These calculated values have been blurred a little, so none is exact

wurtzite AlN, interstitial N atom as a nearest neighbour of the Si-on-Al substitution by approximate HSE06 -> pair binding energy (Si_Al(+1) + N_i(-1) → Si_Al–N_i(0)) 1.46 eV
wurtzite GaN, Ca_Ga-S_N complex by approximate HSE06 -> energy released by the reaction Ca_Ga(0) + S_N(+1) → Ca_Ga–S_N(+1) 0.27 eV
α-quartz SiO2, nearest-neighbor pair of arsenic replacing a silicon atom and substitutional aluminum on the silicon sublattice by approximate HSE06 -> complex binding energy for total charge -2 -1.06 eV
zinc-blende CdTe, substitutional In on the Cd site adjacent to a vacancy left by a missing Te atom by approximate HSE06 -> complex binding energy, In_Cd(+1) + v_Te(0) → In_Cd–v_Te(+1) 0.75 eV
diamond, nearest-neighbour pair of B substituting for C and H at an interstitial site by approximate HSE06 -> E_B (neutral) 4.06 eV
silicon, complex of B replacing a Si atom and In on the Si site by approximate HSE06 -> stabilization energy of the pair in B_Si(-1) + In_Si(0) + h⁺ → B_Si–In_Si(0) 0.43 eV
polar orthorhombic HfO2, F_O-Mg_Hf complex by approximate HSE06 (remark: the host may rearrange around F_O–Mg_Hf(+2); a lower state of F_O–Mg_Hf(+2) may be missing; the host may rearrange around Mg_Hf(+1)) -> binding energy of the +2 complex 0.34 eV
4H-SiC [P63mc], Be on Si's site next to Sc on Si's site by approximate HSE06 (remark: Be_Si–Sc_Si can rearrange into a lower defect) -> energy gain upon Be_Si(-1) + Sc_Si(-1) → Be_Si–Sc_Si(-2) -0.04 eV